Machine-learning estimates, not calculations

BN (F-43m), Pd migration by the interstitial mechanism, zinc-blende, charge 0 by ML-estimated DFT-r2SCAN → migration barrier 1.06 eV
C (Fd-3m), Sc on C's site next to interstitial Cr by estimated DFT-HSE06 → binding energy of the complex for E_F = E_v + E_g/2 (> 0 is attractive) 2.99 eV
silicon, P–Fe defect pair (P_Si–Fe_i) by surrogate DFT-HSE06 → binding energy of the complex for P_Si^+ + Fe_i^0 -> (P_Si–Fe_i)^+ (> 0 is attractive) -0.01 eV
ZnS (F-43m), Ag migration by the interstitial mechanism, zinc-blende, charge +2 by ML-DFT-r2SCAN → migration barrier 0.43 eV